# Machine-learning estimates for possibly hypothetical materials (not first-principles results)

Formula, Space group, Functional, Remark, Logarithmic volume derivative of the magnetic moment
cubic CaCu3Pt4O12, No. 204, ML-r2SCAN+U, -, 0.29
monoclinic Cr(NH3)4IBr2, No. 12, ML-r2SCAN+U+rVV10, -, 0.05
TlIr2S2, I4/mmm, ML-DFT-r2SCAN, -, 2.09
monoclinic IrReF7, No. 14, ML-r2SCAN+U, -, 0.08
tetragonal Zr4MnFeC8, No. 122, ML-DFT-r2SCAN, -, 2.20
cubic TiNi2, No. 223, ML-DFT-r2SCAN, -, 4.39
tetragonal Ce2MnPt2RuAl2, No. 115, ML-DFT-r2SCAN, -, 0.60
N4Ni3Ru, P4/mmm, ML-DFT-r2SCAN, -, 3.25
tetragonal MgNi2P2, No. 139, ML-DFT-r2SCAN, -, 3.23
cubic HfTa2Al3Cu2Pt4, No. 225, ML-DFT-r2SCAN, -, 1.72
tetragonal LuCo2GeP, No. 107, ML-DFT-r2SCAN, -, 1.81
rhombohedral Tm4NiFe3O12, No. 166, ML-r2SCAN+U, 4f moments left out, 0.17
tetragonal Co4IrSn5, No. 123, ML-DFT-r2SCAN, -, 2.36
SrCuP2O7, P21/c, ML-DFT-r2SCAN, -, 0.03